Approximate values from a learned model (not calculations):

With ML-DFT (r2SCAN), we obtain for a (20-1)-oriented surface of HfY₂O₅ [C2/c] an estimated E_gap at the surface of 4.42 eV.
Calculations on the (10-1) surface of LuRuO4 [P21/c] with ML-DFT (r2SCAN) yield an estimated E_gap at the surface of 0.17 eV.
With ML-r²SCAN+U, we obtain for a (100)-oriented surface of CrVBa₂O₆ [Fm-3m] an estimated E_gap at the surface of 0.87 eV.
Calculations on a (1-32)-oriented surface of Al₂ScLaCa₄Te₁₀ [P1] with ML-r²SCAN+rVV10 yield an estimated E_gap at the surface of 1.32 eV.
With ML-r²SCAN+rVV10, we obtain for a (131)-oriented surface of PaCu₂RbS₄ [C2/m] an estimated E_gap at the surface of 0.73 eV.
With ML-r²SCAN+rVV10, we obtain for a (010)-oriented surface of C₁₆H₁₃BrOS [Cc] an estimated E_gap at the surface of 2.58 eV.
With ML-DFT (r2SCAN), we obtain for a (001)-oriented surface of CuSO₄ [P2₁/m] an estimated E_gap at the surface of 1.17 eV.
Calculations on a (010)-oriented surface of VCsO₃ [Pbcm] with ML-DFT (r2SCAN) yield an estimated E_gap at the surface of 3.45 eV.
With ML-DFT (r2SCAN), we obtain for a (021)-oriented surface of TaLaO₄ [C2/c] an estimated E_gap at the surface of 4.57 eV.
With ML-r²SCAN+rVV10, we obtain for a (100)-oriented surface of C₁₂H₁₂BN₈Pb [P-1] an estimated E_gap at the surface of 3.36 eV.
With ML-DFT (r2SCAN), we obtain for a (11-20)-oriented surface of ordered In₀.₅Al₀.₅F₃ [R-3] an estimated E_gap at the surface of 4.44 eV.
With ML-r²SCAN+rVV10, we obtain for a (116)-oriented surface of CdLiFrPo₂ [I-4m2] an estimated E_gap at the surface of 1.12 eV.
Calculations on a (130)-oriented surface of MgCs₂Te₂ [Cmc2₁] with ML-DFT (r2SCAN) yield an estimated E_gap at the surface of 2.38 eV.
Calculations on the (110) surface of InCrO4F [C2/m] with ML-DFT (r2SCAN) yield an estimated E_gap at the surface of 2.30 eV.
Calculations on the (01-2) surface of Y4Zr3O12 [P-1] with ML-DFT (r2SCAN) yield an estimated E_gap at the surface of 4.26 eV.
With ML-DFT (r2SCAN), we obtain for a (10-1)-oriented surface of ZrCa₄N₄ [P-1] an estimated E_gap at the surface of 0.63 eV.
Calculations on a (710)-oriented surface of Y₃Ag₂CsTe₆ [C2/m] with ML-r²SCAN+rVV10 yield an estimated E_gap at the surface of 1.01 eV.
With ML-DFT (r2SCAN), we obtain for a (010)-oriented surface of MoBi₇Ag₈F₃₂ [C2/m] an estimated E_gap at the surface of 1.99 eV.
Calculations on a (100)-oriented surface of Lu₂O₃ [Pnma] with ML-DFT (r2SCAN) yield an estimated E_gap at the surface of 3.12 eV.
With ML-DFT (r2SCAN), we obtain for a (010)-oriented surface of Li₂Si₂O₅ [Pbcm] an estimated E_gap at the surface of 5.42 eV.
With ML-DFT (r2SCAN), we obtain for the (100) surface of SeO2 [C2] an estimated E_gap at the surface of 3.77 eV.
Calculations on a (11-20)-oriented surface of Nb₂CuAgN₄ [P-6m2] with ML-DFT (r2SCAN) yield an estimated E_gap at the surface of 0.44 eV.
With ML-r²SCAN+rVV10, we obtain for the (111) surface of Ba2RaSnSe4 [P2/m] an estimated E_gap at the surface of 1.93 eV.
Calculations on the (11-20) surface of Rb3P [P63/m] with ML-DFT (r2SCAN) yield an estimated E_gap at the surface of 0.34 eV.
Calculations on a (10-14)-oriented surface of RhScF₆ [R-3] with ML-DFT (r2SCAN) yield an estimated E_gap at the surface of 1.42 eV.
With ML-r²SCAN+rVV10, we obtain for a (001)-oriented surface of Ba₂SiTe₂S₂ [P2₁/m] an estimated E_gap at the surface of 1.86 eV.
With ML-DFT (r2SCAN), we obtain for a (01-12)-oriented surface of GaCuO₂ [R-3m] an estimated E_gap at the surface of 1.18 eV.
With ML-DFT (r2SCAN), we obtain for a (010)-oriented surface of C₇H₃BrFNO₃ [P2₁] an estimated E_gap at the surface of 2.27 eV.
With ML-r²SCAN+U, we obtain for a (011)-oriented surface of Tc₃Ge₆MoO₁₅ [P1] an estimated E_gap at the surface of 1.00 eV.
Calculations on a (01-15)-oriented surface of WRuF₆ [R-3] with ML-r²SCAN+U yield an estimated E_gap at the surface of 0.73 eV.
Calculations on a (010)-oriented surface of TiCo₂O₅ [C2/c] with ML-r²SCAN+U yield an estimated E_gap at the surface of 1.29 eV.
With ML-DFT (r2SCAN), we obtain for the (01-12) surface of Tl2HgBe2F8 [R-3m] an estimated E_gap at the surface of 2.92 eV.